Note: every value here is a machine-learned estimate of the named method's result; none was calculated or measured. Some random noise has been added.

Modelling substitutional Be on the Si site located at the SiGe(001)/Dy$_{0.9}$Si$_{0.1}$O$_{1.55}$ boundary (remark: an idealized interface; a learned potential made the glass) with ML-estimated DFT-r2SCAN, one finds that the best-site segregation energy is -0.6 eV.
The ML-estimated DFT-r2SCAN number for the segregation energy per dopant atom of the SiO$_{2}$/SiGe$_{3}$(001) heterointerface hosting a single Pt interstitial (remark: an idealized interface; a learned potential made the glass) is -0.9 eV.
The ML-estimated DFT-r2SCAN number for the dopant segregation energy (best interface site relative to the semiconductor interior, negative if the interface is preferred) of the TiAl/Si(110) interface with an extra Na atom between lattice sites (remark: an idealized interface) is -2.4 eV.
The ML-estimated DFT-r2SCAN dopant segregation energy (best interface site relative to the semiconductor interior, negative if the interface is preferred) for a single Sc interstitial at the Si(110) face beneath a layer of V$_{3}$Pd (relaxed from COD 1523039) (remark: an idealized interface) is about -2.19 eV.
The best-site segregation energy (interface minus semiconductor interior) for substitutional Mg in the interfacial region of LaSi$_{2}$ (ThSi2 type)/SiGe(001) (remark: an idealized interface), according to ML-estimated DFT-r2SCAN, is -1.8 eV.
At the ML-estimated DFT-r2SCAN level, the segregation energy per dopant atom for the W/Ge(001) interface with a single vanadium interstitial (remark: an idealized interface) is -2.65 eV.
The segregation energy per atom (most stable interface position minus a position inside the semiconductor) for a single Mn interstitial at the buried interface of V$_{3}$Pd-covered Ge(110) (remark: an idealized interface), according to ML-estimated DFT-r2SCAN, is -2.73 eV.
With exchange and correlation described by ML-estimated DFT-r2SCAN, the segregation energy (best interface site versus semiconductor bulk, negative values favour pile-up) for a substitutional C atom at the interface of Y$_{3}$Si$_{5}$ on Ge(001) (remark: an idealized interface) is -1.37 eV.
Using ML-estimated DFT-r2SCAN, we find that the interfacial segregation energy for an extra Mn atom between lattice sites located at the Si(110)/Cr$_{3}$Si boundary (remark: an idealized interface) is -2.61 eV.
For the Ni$_{3}$Ge (Cu3Au type)/Ge(001) heterointerface hosting an interstitial Ta atom (remark: an idealized interface), we find the ML-estimated DFT-r2SCAN segregation energy (dopant energy at the best interface site minus that inside the semiconductor) to be about -3.20 eV.
[ML-estimated DFT-r2SCAN] The energy of segregation (dopant at the optimal interface site minus dopant in the semiconductor) for interstitial Ni at the junction of ErLaO$_{3}$ and Si(001) (remark: an idealized interface; a learned potential made the glass) is about -0.9 eV.
Note that the ML-estimated DFT-r2SCAN segregation energy (best interface site versus semiconductor bulk, negative values favour pile-up) for interstitial Mn in the interfacial region of Na/Si(110) (remark: an idealized interface) is -1.71 eV.
